Rough figures, taken from calculations and perturbed at random.

Note on a (11-22) grain boundary in Ru with C in hole 1 and O in hole 3: segregation energy per point defect with approximate r²SCAN (Ansatz, on a learned potential's structure, grain ang: 15, mesh ang: 32, relaxed ang: 10) is -0.7 eV.
In the approximate r²SCAN (Ansatz, on a learned potential's structure, mesh ang: 32) description of a (10-13) Ru GB with O solute in interstitial void 1, the segregation energy per point defect is -0.78 eV.
Checked the approximate r²SCAN (Ansatz, on a learned potential's structure, mesh ang: 32, spin orbit: True) segregation energy per point defect for the Si-doped Ir Σ5(310) GB (interstitial site 1) and got -1.1 eV.
Using approximate r²SCAN (VASP, on a learned potential's structure, cutoff ev: 450, mesh ang: 32, semicore: True), we find that the segregation energy per point defect for a Σ13(510) grain boundary in molybdenum with one carbon atom occupying interstice 1 and another replacing the host atom at the compressed site is -1.75 eV.
The segregation energy per point defect that approximate r²SCAN assigns to the W Σ3(112) grain boundary with P substituted at the tight site is -0.53 eV.
In the case of the S-doped Cu Σ27(115) grain boundary (open substitutional site, 2× cell), the segregation energy per point defect from approximate r²SCAN (Ansatz, on a learned potential's structure, coarse mesh) is about -0.70 eV.
The approximate r²SCAN segregation energy per point defect for the Cu Σ5(310) grain boundary (structure 2) with O at interstitial site 2 and S substituted at the tight site is about -0.8 eV.
Turning to a Σ5(310) grain boundary in Co, second form, with H in hole 1 and Si in hole 2 and Si in hole 3 and F for its roomy atom, the approximate r²SCAN segregation energy per point defect amounts to -0.5 eV.
Question: For the Mo Σ3(110) twist GB with one substitutional S at the open site and another at the compressed site, what is the segregation energy per point defect in approximate LDA (VASP, on a learned potential's structure, mesh ang: 32)? Answer: -1.29 eV.
Using approximate r²SCAN (Ansatz, on a learned potential's structure, grain ang: 18, mesh ang: 32, relaxed ang: 11), we find that the segregation energy per point defect for the Mo Σ3(111) GB with interstitial S at site 1 is -2.35 eV.
Estimated segregation energy per point defect for a Σ3 twist (110) grain boundary in Mo with S for its roomy atom and S for its tight atom (approximate r²SCAN): about -1.90 eV.
Estimated segregation energy per point defect for a Σ3(111) grain boundary in W with H in hole 1 (approximate r²SCAN (VASP, on a learned potential's structure, cutoff ev: 450, mesh ang: 32, semicore: True)): about -1.0 eV.
For a Σ9(221) coincidence-site-lattice boundary in cobalt hosting phosphorus in interstitial cavity no. 1, the approximate r²SCAN (Ansatz) segregation energy per point defect is -0.6 eV.
The table lists the approximate r²SCAN segregation energy per point defect for a Σ9(114) boundary in molybdenum with sulfur substituting for the host atom at the large-volume site as -1.69 eV.
The value we adopt for the approximate r²SCAN (Ansatz, on a learned potential's structure, mesh ang: 24, spin orbit: True) segregation energy per point defect of the C-segregated Σ3(112) W GB (2-fold cell, interstitial site 1) is about -1.27 eV.
Note that the approximate r²SCAN segregation energy per point defect for a Σ19(331) grain boundary in Cu, second form, with C in hole 1 is -0.87 eV.
